Task: estimate the ML-r2SCAN result for ZrMn6Cu2Sn4 (P6/mmm, hexagonal).
Answer: ω_p,min 2.58 eV

Q: What does ML-r2SCAN with HSE06 band edges give for interstitial Ge in CdGeO2 (I-42d, tetragonal) (remark: further charges may be stable)?
A: The (0/+1) CTL below the CBM is 0.45 eV.

Q: What does ML-r2SCAN give for CuAu4In (C2/m, monoclinic)?
A: The ε″ (interband, 0.5 eV) is 72.

Q: What does ML-r2SCAN+rVV10 give for KYCl4 (Pnna, orthorhombic)?
A: The highest zone-centre LO frequency is 315 cm-1.

Q: What does ML-r2SCAN+rVV10 give for P63/mmc Ta2GaC(0001) on P-3m1 SrMg2N2(0001), fit 2?
A: The d_min (film–substrate) is 2.11 Å.

Q: What does ML-r2SCAN give for BiIn(BO3)2 (R-3, rhombohedral)?
A: The density is 6.35 g/cm3.

Task: estimate the ML-r2SCAN result for La2Ni5Ge (Cm, monoclinic).
Answer: ε″ (interband, 0.5 eV) 73

Task: estimate the ML-r2SCAN result for RbH2AsO3 (Pna2_1, orthorhombic).
Answer: highest longitudinal piezoelectric constant e 0.17 C/m²

Task: estimate the ML-r2SCAN result for Ti3Zn2O (P4132).
Answer: energy of cohesion 4.43 eV per atom

Task: estimate the ML-r2SCAN result for CaAg3Al2 (P6/mmm, hexagonal).
Answer: ω_p,min 4.96 eV

Q: What does ML-r2SCAN+rVV10 give for AgSbTe (P-1, triclinic)?
A: The lateral contraction ratio ν is 0.330.

Q: What does ML-r2SCAN give for Ca2Rh5SnGe2 (P4/mbm, tetragonal)?
A: The lowest plasmon energy ħω_pl is 14.6 eV.

Q: What does ML-r2SCAN give for ZnAlPS (I4/mmm, tetragonal)?
A: The centre of the most intense infrared absorption band is 415 cm-1.

Task: estimate the ML-r2SCAN result for Er2Ni3PtP4 (P-4m2, tetragonal).
Answer: resistivity scaling figure of merit ρλ for the best axis 15.9 ×10⁻¹⁶ Ω m²

Q: What does ML-r2SCAN+rVV10 give for NiAl(110) on Mo2N(100) (anti-anatase structure)?
A: The interlayer distance at the interface is 2.19 Å.

Task: estimate the ML-r2SCAN result for DyPd4Si3 (P4/mmm, tetragonal).
Answer: ε″ (interband, 1.25 eV) 22.6

Q: What does ML-r2SCAN+rVV10 give for ZrMnPbF8 (Ima2, orthorhombic)?
A: The highest lattice vibrational frequency is 595 cm-1.

Q: What does ML-r2SCAN+rVV10 give for Rb2Cr2InSnSe7 (I-43m)?
A: The energy separation to the next valence band of the same spin is 0.128 eV.

Q: What does ML-r2SCAN+U give for CaScNpO6 (P312)?
A: The Weiss constant θ is 9 K.

Q: What does ML-r2SCAN give for Nb2Zn5 (P4/mbm, tetragonal)?
A: The v_m is 3.29 km/s.

Task: estimate the ML-r2SCAN result for Y2IrPt3In2 (P3m1, trigonal).
Answer: lowest plasmon energy ħω_pl 12.6 eV

Task: estimate the ML-r2SCAN result for Y3B3AsPd4Rh (Pnma).
Answer: smallest principal Drude plasma energy ħω_p 2.01 eV

Q: What does ML-r2SCAN give for Mg2MnH6 (Fm-3m, cubic)?
A: The Debye temperature from the mean phonon frequency is 1621 K.

Q: What does ML-r2SCAN give for Mg2In2Ga3 (Cmmm, orthorhombic)?
A: The density of states at the Fermi level with spin-orbit coupling is 0.371 per eV per atom.